Estimates for ideal, clean interfaces

CoGa (110) grown on rhombohedral MoS2 (0001) by estimated r²SCAN+rVV10 (remark: this method failed a lab check: work of separation) => work of separation 0.73 J/m^2
Ti (0001) grown on TbN (100) by estimated r²SCAN+rVV10 (remark: this method failed a lab check: work of separation) => work of separation 3.27 J/m^2
C2/c LaNbO4(010) on Cmcm Ta3N5(110) by estimated r²SCAN+rVV10 => work of separation 1.43 J/m^2
PtGe (001) grown on TbMg (110) by estimated r²SCAN+rVV10 => work of separation 2.66 J/m^2